Surrogate-model predictions

crystal  functional  remark  work of separation [J/m2]
Ti (0001)/Sr-ended SrVO3 (001)  ML-r²SCAN+rVV10  this method has passed no lab check, and failed one on pairs that react  1.77
Nb2Se (001) [C2/m]/SmRh (110) [Pm-3m] stack  ML-r²SCAN+rVV10  -  1.89
Ca(111) on Ta-ended TaN(10−11) (tungsten carbide structure)  ML-r²SCAN+rVV10  this method has passed no lab check, and failed one on pairs that react  2.28
Fd-3m LaRu2(110) on Fd-3m Ti2C(110)  ML-r²SCAN+rVV10  -  4.33
La (111)/RhSi (110)  ML-r²SCAN+rVV10  this method has passed no lab check, and failed one on pairs that react  3.09
TaRu (111) [P4/mmm]/Pd2B (101) [Pnnm] stack  ML-r²SCAN+rVV10  -  4.05
Ni3Ge (100) [Pm-3m]/CaAgP (10-10) [P-62m] stack  ML-r²SCAN+rVV10  this method failed a lab check: work of separation  3.43
CsAuCl3 (112) [I4/mmm]/DyCl3 (021) [Cmcm] stack  ML-r²SCAN+rVV10  -  0.16
Ho (0001) [P63/mmc]/YAg (100) [Pm-3m] stack  ML-r²SCAN+rVV10  -  2.54
Cmcm Pd3S(111) on P63/mmc Sr(10-11)  ML-r²SCAN+rVV10  -  2.64
Ti2O3 (01-12) [R-3c]/Ta2Se (001) [P4/nmm] stack  ML-r²SCAN+rVV10  -  0.61
Ni (001)/NbC (110)  ML-r²SCAN+rVV10  this method has passed no lab check, and failed one on pairs that react  4.49
AgMg (110)/Ta-ended Ta2N (0001)  ML-r²SCAN+rVV10  this method has passed no lab check, and failed one on pairs that react  3.06
AlN (11-20) [P63mc]/MgPdF6 (01-12) [R-3] stack  ML-r²SCAN+rVV10  -  2.26
SrHg (100) [Pm-3m]/La2O2S (01-11) [P-3m1] stack  ML-r²SCAN+rVV10  this method failed a lab check: work of separation  0.86
Pd (111)/Si-ended Ti3SiC2 (0001)  ML-r²SCAN+rVV10  this method has passed no lab check, and failed one on pairs that react  4.72
TiC (100) [Fm-3m]/Mg2Ge (111) [Fm-3m] stack  ML-r²SCAN+rVV10  this method failed a lab check: work of separation  1.23
MoSe2 (0001) [P63/mmc]/GdScO3 (001) [Pnma] stack  ML-r²SCAN+rVV10  -  0.42
Sb(0001) on N-ended MoN(11−20) (δ-MoN structure)  ML-r²SCAN+rVV10  this method has passed no lab check, and failed one on pairs that react  0.4
MgB2 (10-10) [P6/mmm]/KAuO2 (001) [Pmmm] stack  ML-r²SCAN+rVV10  this method failed a lab check: work of separation  0.45
PtTe (0001) [R-3m]/Ta2N (0001) [P-31m] stack  ML-r²SCAN+rVV10  -  2.41
YOF (0001) [R-3m]/CaMg2As2 (0001) [P-3m1] stack  ML-r²SCAN+rVV10  -  0.45
Cmc21 Cs2Se3(110) on Fm-3m Li2Te(111)  ML-r²SCAN+rVV10  -  0.27
TmTl (110) [Pm-3m]/SiSe2 (110) [Ibam] stack  ML-r²SCAN+rVV10  this method failed a lab check: work of separation  1.01